Machine-learning estimates, not calculations

At the surrogate DFT-HSE06 level, cadmium on the tungsten site paired with rhenium on the tungsten site in 2H-tungsten disulphide [No. 194] shows a binding energy (positive if bound) for neutral pair from neutral constituents of 1.52 eV.
At the ML-predicted DFT-HSE06 level, Lu on Ge's site next to Y on Ge's site in alpha-quartz GeO2 [P3121] shows a binding energy (positive if bound) for Lu<sub>Ge</sub><sup>-1</sup> + Y<sub>Ge</sub><sup>0</sup> -> (Lu<sub>Ge</sub>-Y<sub>Ge</sub>)<sup>-1</sup> of 0.77 eV.
According to ML-estimated DFT-HSE06, gallium on the silicon site paired with tin on the silicon site in β-silicon nitride (remark: shallow levels aren't counted) has a charge-state transition level (−1/−3) referenced to the VBM of 4.68 eV.
According to estimated DFT-HSE06, La on Y's site next to Si on Y's site in cubic Y2O3 [Ia-3] has a binding energy (positive if bound) for La<sub>Y</sub><sup>0</sup> + Si<sub>Y</sub><sup>+2</sup> -> (La<sub>Y</sub>-Si<sub>Y</sub>)<sup>+2</sup> of 0.29 eV.
At the surrogate DFT-HSE06 level, sodium on the hafnium site paired with the carbon interstitial in hafnon (hafnium orthosilicate) shows a binding energy (positive if bound) for neutral pair from neutral constituents of 8.3 eV.
At the ML-DFT-HSE06 level, carbon on the nitrogen site paired with a nitrogen interstitial in gallium(III) nitride shows a binding energy (positive if bound) for C<sub>N</sub><sup>-1</sup> + N<sub>i</sub><sup>0</sup> -> (C<sub>N</sub>-N<sub>i</sub>)<sup>-1</sup> of 0.4 eV.
According to ML-estimated DFT-HSE06, Ca on Al's site next to Mn on Al's site in wurtzite AlN [P63mc] (remark: shallow levels aren't counted) has a charge-state transition level (+2/+1) referenced to the VBM of 0.1 eV.
According to surrogate DFT-HSE06, lithium on the indium site paired with scandium on the indium site in bixbyite indium(III) oxide [No. 206] (remark: shallow levels aren't counted) has a charge-state transition level (−1/−2) under the CBM of 1.17 eV.
At the ML-estimated DFT-HSE06 level, Na on Si's site next to interstitial O in α-quartz SiO2 [P3221] shows a binding energy (positive if bound) for Fermi energy at the conduction band edge of -4.64 eV.
According to surrogate DFT-r2SCAN, migration of the bromine interstitial in hexagonal lanthana [No. 164] (q=-1) has a migration barrier of 0.9 eV.
According to ML-predicted DFT-HSE06, migration of the arsenic interstitial in zinc(II) selenide (q=+1) has a migration barrier of 0.69 eV.
At the ML-predicted DFT-HSE06 level, calcium on the tungsten site paired with the cobalt interstitial in 2H-tungsten diselenide (remark: shallow levels aren't counted) shows a charge-state transition level (0/−1) referenced to the VBM of 0.33 eV.
At the ML-DFT-HSE06 level, rhenium on the tin site paired with silicon on the tin site in rutile stannic oxide [No. 136] (remark: shallow levels aren't counted) shows a charge-state transition level (+2/+1) referenced to the VBM of 2.39 eV.
According to ML-estimated DFT-HSE06, Ta on Ga's site next to interstitial N in zinc-blende GaP [F-43m] (remark: shallow levels aren't counted) has a charge-state transition level (+1/0) referenced to the VBM of 1.28 eV.
At the estimated DFT-r2SCAN level, cadmium-vacancy-assisted migration of cadmium-site zirconium in cadmium telluride (q=0) shows a migration barrier of 1.29 eV.
According to ML-estimated DFT-HSE06, indium on the zinc site paired with molybdenum on the zinc site in sphalerite (zinc sulphide) (remark: shallow levels aren't counted) has a charge-state transition level (+2/+1) referenced to the VBM of 1.44 eV.
According to ML-predicted DFT-r2SCAN, Cl migration by the vacancy mechanism in ZrN [Fm-3m] (rock-salt, on N's site, paired with a vacancy of N) has a migration barrier of 3.56 eV.
At the surrogate DFT-HSE06 level, aluminum on the boron site paired with oxygen on the nitrogen site in h-boron nitride [No. 194] (remark: shallow levels aren't counted) shows a charge-state transition level (+1/0) referenced to the VBM of 3.58 eV.
According to estimated DFT-HSE06, boron on the hafnium site paired with the lithium interstitial in ordered Hf<sub>0.5</sub>Zr<sub>0.5</sub>O<sub>2</sub> [No. 7] (an ordered alloy) has a binding energy (positive if bound) for B<sub>Hf</sub><sup>0</sup> + Li<sub>i</sub><sup>+1</sup> -> (B<sub>Hf</sub>-Li<sub>i</sub>)<sup>+1</sup> of 1.08 eV.
According to surrogate DFT-HSE06, nitrogen on the oxygen site paired with tungsten on the zirconium site in monoclinic zirconium dioxide (remark: shallow levels aren't counted) has a charge-state transition level (−1/−2) referenced to the VBM of 5.07 eV.
At the estimated DFT-HSE06 level, migration of the gold interstitial in β-gallium(III) oxide [No. 12] (q=-1) shows a migration barrier of 0.84 eV.
According to estimated DFT-HSE06, lithium on the hafnium site paired with zirconium on the hafnium site in monoclinic hafnia [No. 14] has a binding energy (positive if bound) for neutral pair from neutral constituents of 0.06 eV.
According to estimated DFT-HSE06, B on Al's site next to Sn on Al's site in alpha-Al2O3 [R-3c] has a binding energy (positive if bound) for Fermi energy at mid-gap of 0.42 eV.
At the estimated DFT-HSE06 level, migration of the hafnium interstitial in gallium antimonide (q=0) shows a migration barrier of 1.48 eV.